Estimated by a model fitted to DFT

KMgF3(110)/ZnSnAs2(110) was studied in surrogate r2SCAN+rVV10, where its work of interfacial separation equals 0.72 J m-2.